## Pr5Sb2O10Cl (C2/m), (001) surface
ML-r2SCAN+rVV10 results
remark: 4f levels left out
ionization energy: 5.63 eV

## BiNbO4 (I41), (110) surface
ML-r2SCAN results
ionization energy: 6.60 eV

## (102)-oriented SnTi$_3$O$_8$ surface (P2$_1$)
ML-r2SCAN results
ionization energy: 7.84 eV

## RbSnAs (Cmc21), (110) surface
ML-r2SCAN results
ionization energy: 2.90 eV